Rough figures, taken from calculations and perturbed at random

According to approximate HSE06, a C_O substitution paired with a La atom occupying a Hf site in HfZrO4 (space group Pc) (an ordered alloy) has a -1/-3 level, VBM-referenced of 3.83 eV.